Predictions of a model fitted to DFT for real and hypothetical materials (not first-principles results):

crystal; theory; remark; dielectric constant κ (static)
Al–Te–Se glass (10 at.% Al, 45 at.% Te and 45 at.% Se); ML-r2SCAN; a learned potential made the glass; 22.6
TiTaSiOx glass (Ti:Ta:Si = 46:41:13); ML-r2SCAN; a learned potential made the glass; 18.9